Estimated by a model fitted to DFT

When SrGa4(101) (I4/mmm) deposited on ZnTe(110) (F-43m) is calculated with ML-predicted r2SCAN+rVV10 (remark: this method failed a lab check: work of separation), the work of separation is 0.6 J/m².
When LaGa2(10-12) (P6/mmm) deposited on CaCl2(100) (Pnnm) is calculated with ML-predicted r2SCAN+rVV10 (remark: this method failed a lab check: work of separation), the work of separation is 0.7 J/m².
We ran ML-predicted r2SCAN+rVV10 on I4/mcm Cr5B3(001) on F-43m CuBr(100) (remark: this method failed a lab check: work of separation) and found that its work of separation is 2.5 J/m².
We ran ML-predicted r2SCAN+rVV10 on TiAl(101) (P4/mmm) deposited on Cu2ZnSnSe4(100) (I-4) (remark: this method failed a lab check: work of separation) and found that its work of separation is 2.1 J/m².
When Co(110) (Fm-3m) deposited on TmAu(110) (Pm-3m) is calculated with ML-predicted r2SCAN+rVV10, the work of separation is 3.5 J/m².
We ran ML-predicted r2SCAN+rVV10 on Cu(001) on top of Ca-terminated orthorhombic perovskite-type CaZrO3(010) (remark: this method failed a lab check: a work of adhesion's change between two substrates) and found that its work of separation is 1.1 J/m².
When Pm-3m TiIr3(110) on Fm-3m LiI(100) is calculated with ML-predicted r2SCAN+rVV10 (remark: this method failed a lab check: work of separation), the work of separation is 1.1 J/m².
When Pt(100) (Fm-3m) deposited on ThRh3(111) (Pm-3m) is calculated with ML-predicted r2SCAN+rVV10, the work of separation is 4.2 J/m².
When TbZn(100) (Pm-3m) deposited on PdGe(011) (Pnma) is calculated with ML-predicted r2SCAN+rVV10, the work of separation is 2.9 J/m².
When P63/mmc Hf(0001) on R-3m RbHoSe2(10-14) is calculated with ML-predicted r2SCAN+rVV10 (remark: this method failed a lab check: work of separation), the work of separation is 1.4 J/m².
We ran ML-predicted r2SCAN+rVV10 on InI(001) (Cmcm) deposited on MgSiN2(120) (Pna2_1) and found that its work of separation is 1 J/m².
We ran ML-predicted r2SCAN+rVV10 on I4/mcm Ta2Si(112) on Fm-3m La(100) and found that its work of separation is 2.9 J/m².